Read every value below as a machine-learned estimate of what the stated method would give, not as a calculation or measurement. Some random noise has been added.

The ML-HSE06 functional places the binding energy (drop in energy from two distant neutral defects to one neutral pair) for B on the C sublattice adjacent to the Cl_C substitutional defect in diamond at 7.4 eV.
Evaluating the defect-pair binding energy (all species neutral, positive for attraction) for the first-neighbour pair formed by an interstitial Ru atom and Sr substituting for Al in AlAs (F-43m) with ML-HSE06 gives about 2.0 eV.
For a pair of adjacent defects in wurtzite AlN comprising Cr at an interstitial site and the Se-on-N substitution, ML-HSE06 gives the complex binding energy (sum of the two neutral formation energies minus that of the neutral pair) as 0.3 eV.
ML-HSE06 puts the pair dissociation energy (energy needed to split the neutral pair into isolated neutral defects) for In0.5Ga0.5As, with In and Ga in alternate (001) planes (the real alloy is mostly random) with B occupying one In site sitting right next to a single B interstitial at 1.9 eV.
In this work, the binding energy (energy released when two neutral defects form a neutral pair) for InGaAs2 (P-4m2) with the As vacancy sitting right next to one Ca atom in place of a host Ga atom at the ML-HSE06 level is about 2.1 eV.
For the V_Zr defect with Zn at an interstitial site as its nearest neighbour in ZrO2 (P21/c), ML-HSE06 gives the defect-pair binding energy (all species neutral, positive for attraction) as 8.82 eV.
For the first-neighbour pair formed by Co on the La sublattice and a single Nb interstitial in LaAlO3 (R-3c), we find the ML-HSE06 neutral binding energy (referenced to the two isolated neutral defects, positive if pairing is favoured) to be 7.7 eV.
The short answer is that the ML-HSE06 pair binding energy (energy of the isolated neutral defects minus that of the neutral pair) for a pair of adjacent defects in cuprite Cu2O comprising a single P atom replacing O and Si occupying one O site is about -0.49 eV.
Going by ML-HSE06, the pair binding energy (energy of the isolated neutral defects minus that of the neutral pair) for the 1NN complex of an interstitial Cu atom with a single H atom replacing O in Al2O3 (R-3c) should be 3.8 eV.
With exchange and correlation described by ML-HSE06, the defect-defect binding energy for interstitial Ag directly beside a single Ga vacancy in GaSb (remark: all defects neutral) is about 2.39 eV.
The predicted pair dissociation energy (energy needed to split the neutral pair into isolated neutral defects) for the nearest-neighbour configuration of the F_i defect and a single S atom replacing C in 3C-SiC, using ML-HSE06, is about 2.44 eV.
Applied to a pair of adjacent defects in orthorhombic Si2N2O comprising the O interstitial and H on the O sublattice, ML-HSE06 gives the pair stabilization energy (energy saved by combining two neutral defects into a neutral complex) as 3.5 eV.
The short answer is that the ML-HSE06 binding energy (drop in energy from two distant neutral defects to one neutral pair) for a complex of one Zn atom in an interstitial position and Si substituting for O at nearest-neighbour separation in Sc2O3 (Ia-3) is 3.54 eV.
System: a defect pair in monolayer WSe2 with one F atom adsorbed on the sheet next to a single Pd adatom; functional: ML-HSE06; pair stabilization energy (energy saved by combining two neutral defects into a neutral complex): 2.61 eV.
Our ML-HSE06 estimate of the defect-defect binding energy for a defect pair in zinc-blende CdTe with the Au_i defect next to O at a site normally held by Te (remark: all defects neutral) is 0.24 eV.
The ML-HSE06 functional places the complex binding energy (sum of the two neutral formation energies minus that of the neutral pair) for the Fe_i defect captured by a vacancy on the Zn sublattice in zinc-blende ZnSe at about 4.2 eV.
